a-Si0.63O0.29N0.08 (density 2.168 g/cm³) by ML-r2SCAN (remark: a learned potential made the glass) => static relative permittivity ε_r 10.6